Ag2PtCl6 in Fm-3m, No. 225, Ni incorporated on the Pt sublattice (Ni_Pt) / ML-r²SCAN+rVV10 with HSE06 band edges (remark: further charges may be stable) / (0/-) defect level above the top of the valence band 1.3 eV
amorphous germanium-tellurium-selenium (7 at.% Ge, 76 at.% Te and 17 at.% Se) / ML-r²SCAN+rVV10 (remark: a learned potential made the glass) / formation energy per atom 0.1 eV per atom